Values estimated by a neural network for known or invented materials (not first-principles results).

1. TlNbO$_{4}$ [P2$_{1}$]: ML-r2SCANh static dielectric constant 39.6
2. 1L α-In$_{2}$Se$_{3}$ (tetrahedral In down) in contact with Re (0001): ML-r2SCAN+rVV10 with HSE06 band edges (remark: this method failed a lab check) electron barrier 0.14 eV
3. YGa$_{2}$ on an α-Ga$_{2}$O$_{3}$ (11-20) substrate: ML-r2SCAN with HSE06 band edges (remark: this method failed a lab check) electron barrier 0.35 eV
4. orthorhombic Cu$_{2}$ZnSiS$_{4}$, O substitutional on Zn, at the allowed chemical potentials that minimize its formation energy: ML-r2SCAN with HSE06 band edges (remark: further charges may be stable) formation energy with Fermi level in mid gap 2.19 eV
5. HfSi2 on O-terminated diamond(001): ML-r2SCAN interface energy -4.25 J/m²
6. CsPd$_{9}$Ag$_{6}$S$_{2}$ [P-3m1]: ML-HSE06 estimated band gap 0.00 eV
7. Pbam Bi$_{2}$Al$_{4}$O$_{9}$ (010) on top of F-43m ZnS (111)A, lattice match 2: ML-r2SCAN+rVV10 with HSE06 band edges valence offset (film less substrate) -1.35 eV
8. amorphous Al45B32Si15Bi8 oxide: ML-r2SCAN with HSE06's shift (remark: a learned potential made the glass; this method failed a lab check) estimated Tauc gap 5.16 eV